Every entry in this file is a machine-learned estimate of what the listed functional would return, not a calculated or measured result. Some random noise has been added.

The ML-estimated r2SCAN prediction for the relaxed work of separation of a layer of Sb(0001) on a substrate of ZnO(10$\bar{1}$0) with fluorine at 1 monolayer coverage sandwiched between them (remark: not checked against measurements) is 0.85 J/m^2.
For the relaxed film-substrate work of separation for a layer of TiN(001) on a substrate of TaN-terminated Ta$_2$N(11$\bar{2}$1) with chromium at 0.42 monolayer coverage sandwiched between them (remark: not checked against measurements), the ML-estimated r2SCAN value is 3.3 J/m^2.
For an interface holding sulfur impurities at 2.3e14 cm⁻² between Au(001) and PtCoO$_2$(01$\bar{1}$2) (remark: this method has passed no lab check, and failed one on pairs that react), we find the ML-estimated r2SCAN+rVV10 relaxed film-substrate work of separation to be 1.4 J/m^2.
For a system consisting of Pt(111)/Li$_2$SiO$_3$(100) with 3.0 atoms/nm² of sulfur between film and substrate (remark: this method failed a lab check: a work of adhesion's change between two substrates), the ML-estimated r2SCAN+rVV10 separation energy per unit area (after relaxation, impurity kept on the side that minimizes the energy) is 0.3 J/m^2.
Q: What is the ML-estimated r2SCAN+rVV10 relaxed separation work (lower of the values for leaving the impurity on the film or on the substrate) for Ru(0001) on SrO(110) with 3.6e14 atoms/cm² of oxygen trapped beneath the film (remark: this method failed a lab check: a work of adhesion's change between two substrates)? A: about 1.4 J/m^2.
As for the Au(111)/KCl(001) stack with sulfur at 4.3 atoms per nm² between the layers (remark: this method failed a lab check: a work of adhesion's change between two substrates), the separation energy per unit area (after relaxation, impurity kept on the side that minimizes the energy) with ML-estimated r2SCAN+rVV10 comes out at about 0.33 J/m^2.
Result for the Pd(001)/baddeleyite-structured ZrO$_2$($\bar{1}$11) boundary decorated with 7.9e14 atoms/cm² of chlorine (remark: not checked against measurements), ML-estimated r2SCAN level, separation energy per unit area (after relaxation, impurity kept on the side that minimizes the energy): 0.21 J/m^2.
As for TiN(001) deposited over magnesium at 11.1 atoms per nm² on tetragonal zirconia-structured HfO$_2$(101) (remark: this method failed a lab check: a work of adhesion's change between two substrates), the relaxed adhesion energy (work per area to split the interface, minimized over which surface keeps the impurity) with ML-estimated r2SCAN+rVV10 comes out at about 1.10 J/m^2.
Density functional theory with ML-estimated r2SCAN puts the impurity-modified work of separation for Cr(110) on ZrN(110) with an amount of boron equivalent to 0.44 ML trapped beneath the film (remark: not checked against measurements) at 4.11 J/m^2.
Note on a layer of Ru(0001) on a substrate of corundum-structured In$_2$O$_3$(0001) with oxygen at 3/4 monolayer coverage sandwiched between them (remark: this method failed a lab check: a work of adhesion's change between two substrates): relaxed film-substrate work of separation with ML-estimated r2SCAN+rVV10 is about 0.8 J/m^2.
For reference, the ML-estimated r2SCAN work of separation (relaxed separated slabs minus the joined interface, per unit area, with the impurity on its preferred side) for an interface holding sulfur at an areal density of 4.9 nm^-2 between In(101) and WSi$_2$(001) (remark: not checked against measurements) is 0.90 J/m^2.
